At the ML-r2SCAN on a learned potential's paths level, Al diffusing interstitially in Al3 As4 B1 [P4̄3m] (ion charge: 3, path: the easiest) shows a migration barrier of 0.99 eV.
According to ML-DD-RSH-CAM, Ge at the P position in Be8 Mg1 P6 [P2₁/m] (remark: further charges may be stable) has a transition level above valence band (0/-1) of 0.17 eV.
At the ML-r2SCAN with HSE06 band edges level, a Nb₃Sn/CdZnTe₂(110) stack (remark: this method failed a lab check) shows an electron barrier of 0.62 eV.
At the ML-r²SCAN level, the (110) face of O9 Sr8 [P4/mmm] shows an ionization energy of 3.55 eV.
According to ML-r²SCAN, Ag3Au on amorphous HfO2 (remark: a learned potential made the glass; this method failed a lab check) has an effective work function of 4.19 eV.
At the ML-HSE level, K2Hg3Ge2Se8 [Aea2] shows an estimated band gap of 1.89 eV.
According to ML-r2SCAN+U, Ag4 K2 S3 [I4/mmm] has a shear modulus of 14.1 GPa.
At the ML-r2SCAN+rVV10 with HSE06 band edges level, monolayer GaTe on Ag(100) (remark: this method failed a lab check) shows an electron barrier of 0.45 eV.
At the ML-r²SCAN level, Ir1 Ni1 Rh1 [P3̄m1] shows an energy of formation of 0.02 eV/atom.
According to ML-r2SCAN+rVV10, non-crystalline Hf₀.₃₇Ta₀.₃₅La₀.₂₈O₂.₀₃₅ (remark: a learned potential made the glass) has a density of 8.01 g/cm³.
At the ML-r²SCAN level, B12 Cr1 Mn2 Ta3 [R3̄] shows a bulk modulus of 266 GPa.
According to ML-r2SCAN+rVV10, non-crystalline Zn₀.₇₆W₀.₁₃Ga₀.₁₁O₁.₃₂ (remark: a learned potential made the glass) has a formation energy of -1.76 eV/atom.
According to ML-r²SCAN, amorphous Ge27As29Te29Se15 (remark: a learned potential made the glass) has a static dielectric constant of 17.9.
According to ML-r²SCAN, Si and Ta on each other's sites in TaMnFeSi [F-43m] (charge: 0) has an energy to exchange two nearby atoms of 2.06 eV.
At the ML model of a dielectric-dependent hybrid+SOC level, the BaSnO₃/Sr₀.₅Ba₀.₅ZrO₃ heterojunction, coherently strained to (001)-oriented Ba₀.₅Ca₀.₅Sn₀.₇₅Ti₀.₂₅O₃ (remark: this method failed a lab check) shows an electron barrier from the first layer into the second of 2.27 eV.
At the ML-r2SCAN+rVV10 level, Im-3m Ta(100) on Fm-3m NbH2(111) (remark: this method failed a lab check) shows a work of separation of 3.48 J/m².
According to ML-RPBE, the (201̄) face of Bi8 Ni9 Pd3 S2 Te6 [C2/m] has an adsorption energy of H by RPBE of 0.19 eV.
According to ML-r²SCAN, the (001) face of Ge1 Sc4 Sn1 Te10 [I4/mmm] has an adsorption energy of O by r2SCAN of 0.58 eV.
According to ML-r²SCAN, a dilute La solute in Mo [Im-3m] has a heat of solution from its element of 3.39 eV.
At the ML-HSE level, the (201̄) face of P2 Zn1 [C2/c] (from the bulk band edges) shows an ionization energy of 5.08 eV.
According to an ML model of a learned potential, non-crystalline Si₀.₃₅Sr₀.₃₃Ta₀.₂₁Al₀.₁₁O₁.₇₂ has a density of 4.43 g/cm³.
According to ML-r2SCAN+U, Ca1 Co1 O7 P2 [P1̄] has an estimated band gap of 3.83 eV.
At the ML-r2SCAN+rVV10 with HSE06 band edges level, the 1L WSi₂N₄/Pb(111) interface (remark: this method failed a lab check) shows an electron barrier of 0.64 eV.
According to ML-r2SCAN with HSE06's shift, non-crystalline Ta₀.₆₂Sb₀.₁₆Se₀.₂₂ (remark: a learned potential made the glass; this method failed a lab check) has an estimated Tauc gap of 2.32 eV.